Estimated by a model fitted to DFT

[ML-r2SCAN+rVV10] titanium diboride (10-12) (P6/mmm) on a dihafnium sulfide (10-12) (P63/mmc) substrate: separation work = 3.88 J m-2
[ML-r2SCAN+rVV10] lithium bromide (110) (Fm-3m) on a silicon disulfide (100) (Ibam) substrate: separation work = 0.14 J m-2
[ML-r2SCAN+rVV10] P63/mmc PtSn(10-10) on I4mm BaSrTi2O6(100) [perovskite (110)] (remark: this method failed a lab check: work of separation): separation work = 1.07 J m-2
[ML-r2SCAN+rVV10] diiridium phosphide (110) (Fm-3m) on a strontium bromide (001) (P4/n) substrate (remark: this method failed a lab check: work of separation): separation work = 0.69 J m-2
[ML-r2SCAN+rVV10] NbGa3(001) (I4/mmm) on a gallium phosphide (110) (F-43m) substrate (remark: this method failed a lab check: work of separation): separation work = 1.59 J m-2
[ML-r2SCAN+rVV10] Tl(0001) on Al2O3(0001) (corundum structure) (remark: this method failed a lab check: a work of adhesion's change between two substrates): ideal work of separation (W_sep) = 0.64 J m-2
[ML-r2SCAN+rVV10] Os(0001) on BN(0001) (layered boron nitride structure) (remark: this method failed its lab check): ideal work of separation (W_sep) = 0.5 J m-2
[ML-r2SCAN+rVV10] Co2FeSi(110) (Fm-3m) on an iron palladium (001) (P4/mmm) substrate: separation work = 4.32 J m-2
[ML-r2SCAN+rVV10] P63/mmc NbSe2(0001) on P63/mmc BaAgP(0001) (remark: this method failed a lab check: work of separation): separation work = 0.92 J m-2
[ML-r2SCAN+rVV10] barium metasilicate (001) (P212121) on a KInTe2(110) (I4/mcm) substrate: separation work = 0.29 J m-2
[ML-r2SCAN+rVV10] ThIr5(10-10) (P6/mmm) on a tantalum oxynitride (111) (P21/c) substrate (remark: this method failed a lab check: work of separation): separation work = 2.46 J m-2
[ML-r2SCAN+rVV10] tantalum diantimonide (10-1) (C2/m) on a zirconium disilicide (001) (Cmcm) substrate: separation work = 1.17 J m-2